Estimated by a model fitted to DFT

Compound & Method & Remark & Work of separation [J/m²] \\
\hline
Ru (0001) on top of TbHg (111) & ML-predicted r2SCAN+rVV10 & - & 3.42 \\
NbRu (101) on top of TaNi$_{3}$ (001) & ML-predicted r2SCAN+rVV10 & - & 4.67 \\
Pd$_{3}$S (110) on top of RbLaSe$_{2}$ (10$\bar{1}$4) & ML-predicted r2SCAN+rVV10 & this method failed a lab check: work of separation & 1.25 \\
RbSmS$_{2}$ (10$\bar{1}$4) on top of RbTbSe$_{2}$ (10$\bar{1}$4) & ML-predicted r2SCAN+rVV10 & - & 0.97 \\
Ho (0001) on top of Cu$_{2}$MgSiS$_{4}$ (010) & ML-predicted r2SCAN+rVV10 & this method failed a lab check: work of separation & 1.85 \\
Ti$_{5}$Al$_{2}$C$_{3}$ (0001) on top of TaIr$_{3}$ (111) & ML-predicted r2SCAN+rVV10 & - & 5.23 \\
SiC$_{2}$N$_{4}$ (100) on top of Ba$_{3}$In$_{2}$O$_{6}$ (001) & ML-predicted r2SCAN+rVV10 & - & 0.53 \\
YRh$_{2}$ (110) on top of Ni$_{3}$N (10$\bar{1}$1) & ML-predicted r2SCAN+rVV10 & - & 3.77 \\
Co$_{2}$FeAl (110) on top of GdScO$_{3}$ (100) & ML-predicted r2SCAN+rVV10 & this method failed a lab check: work of separation & 1.66 \\
Fd-3m LaMg2(100) on R3m GeTe(11-20) & ML-predicted r2SCAN+rVV10 & this method failed a lab check: work of separation & 2.21 \\
NdPt$_{2}$ (100) on top of MgGeP$_{2}$ (001) & ML-predicted r2SCAN+rVV10 & this method failed a lab check: work of separation & 3 \\
rhombohedral CuAlO$_{2}$ (01$\bar{1}$2) on top of SrN$_{6}$ (011) & ML-predicted r2SCAN+rVV10 & - & 0.67 \\
BaBr$_{2}$ (001) on top of La$_{4}$Ti$_{3}$O$_{12}$ (0001) & ML-predicted r2SCAN+rVV10 & - & 0.59 \\
Nb$_{2}$GaC (0001) on top of AgYTe$_{2}$ (101) & ML-predicted r2SCAN+rVV10 & this method failed a lab check: work of separation & 2.18 \\
Hf (0001) on top of Ga$_{2}$AsP (112) [zincblende (110)] & ML-predicted r2SCAN+rVV10 & this method failed a lab check: work of separation & 2.86 \\
HfH$_{2}$ (101) on top of Rb$_{2}$PtS$_{2}$ (011) & ML-predicted r2SCAN+rVV10 & this method failed a lab check: work of separation & 0.45 \\
Cmcm NiB(111) on P63/mcm Hf5Si3(10-10) & ML-predicted r2SCAN+rVV10 & - & 4.2 \\
BaCl$_{2}$ (100) on top of Rb$_{2}$S$_{5}$ (001) & ML-predicted r2SCAN+rVV10 & - & 0.28 \\
MnO (100) on top of Cs$_{2}$HgO$_{2}$ (001) & ML-predicted r2SCAN+rVV10 & - & 0.54 \\
KI (100) on top of CsH (100) & ML-predicted r2SCAN+rVV10 & - & 0.17 \\
CdTe (100) on top of GaP (110) & ML-predicted r2SCAN+rVV10 & - & 0.4 \\
Hf$_{5}$Ge$_{3}$ (0001) on top of ZrSe$_{2}$ (0001) & ML-predicted r2SCAN+rVV10 & this method failed a lab check: work of separation & 1.83 \\
P4/nmm ZrSiSe(001) on Fm-3m ErAs(100) & ML-predicted r2SCAN+rVV10 & - & 0.57 \\
V$_{2}$AlC (0001) on top of YPt$_{3}$ (111) & ML-predicted r2SCAN+rVV10 & - & 4.99 \\